A fitted model's guesses for materials that may not exist (not first-principles results).

| Crystal | Symmetry | Case | Theory | Result |
|---|---|---|---|---|
| SrGd5Pd2S12O | P21 | - | ML-r2SCAN | E(next same-spin CB) − E(lowest CB) 0.03 eV |
| MgAgAs₃Pd₈ | R3m | - | ML-r2SCAN | mean ε2 over 800–2500 nm (interband only, no Drude term) 43.6 |
| KCdSbBr₆ | P312 | - | ML-r2SCAN+rVV10 | estimated lowest direct bandgap 3.26 eV |
| La₅Ge₄S | Immm | - | ML-r2SCAN+rVV10 | ρλ product along the best axis 22.6 ×10⁻¹⁶ Ω m² |
| silver hafnium selenide AgHf₂Se₄ | P6₃/mmc | - | ML-r2SCAN+rVV10 | second-order elastic constant C12 50 GPa |
| Ba(VO)2(HCO3)2(CO3)2 | R3 | - | ML-r2SCAN+U | second-order elastic constant C33 59 GPa |
| Na3Li3Ca4Ge2F18 | C2 | - | ML-r2SCAN | estimated dE_g^dir/d ln V 0.93 eV |
| yttrium gallium sulfide YGaS₃ | P2₁/c | - | ML-r2SCAN+rVV10 | band gap pressure coefficient -30 meV/GPa |
| lanthanum nickel oxide La₄NiO₇ | C2/m | (201̄) slab | ML-r2SCAN | estimated band gap energy at the crystal face 2.11 eV |
| Nb₁₁Si₂Ni₃Sb₄P₃ | Pnma | - | ML-r2SCAN+rVV10 | mean ε2 over 800–2500 nm (interband only, no Drude term) 41.9 |
| intermetallic TaIr₅ | Cmmm | - | ML-r2SCAN | rms Fermi velocity ⟨v_F²⟩^(1/2) 5.23 ×10⁵ m/s |
| LiBaLuO3 | Cmcm | - | ML-r2SCAN | band gap pressure coefficient -5 meV/GPa |